# Learned estimates of DFT results (not calculations)

[ML-r2SCAN+U] Mn1 O11 Sb2 Sc2 Sn1 [Cmmm, orthorhombic], at 300 K: κ_lat (grain size 100 nm) = 9.3 W/(m·K)
[ML-DFT (r2SCAN)] LaO2 [C2/c], at 300 K: κ_lat (grain size 100 nm) = 4.7 W/(m·K)
[ML-r2SCAN+U] Cr1 O4 Sm1 Zn1 [Imma, orthorhombic], at 300 K: κ_lat (grain size 100 nm) = 4.5 W/(m·K)
[ML-DFT (r2SCAN)] La1 O6 Sc1 Sn1 [P4₂nm, tetragonal], at 300 K: κ_lat (grain size 100 nm) = 3.24 W/(m·K)
[ML-DFT (r2SCAN)] Ba4P6ON12 [I-43m], at 300 K: κ_lat (grain size 100 nm) = 3.40 W/(m·K)
[ML-DFT (r2SCAN)] Al2 Mg1 Te4 [Fddd, orthorhombic], at 300 K: κ_lat (grain size 100 nm) = 1.47 W/(m·K)
[ML-DFT (r2SCAN)] Mg2 Nb2 O7 [P1̄, triclinic], at 300 K: κ_lat (grain size 100 nm) = 2.59 W/(m·K)
[ML-DFT (r2SCAN)] Ca3 Ga4 In2 S12 [Cmmm, orthorhombic], at 300 K: κ_lat (grain size 100 nm) = 1.20 W/(m·K)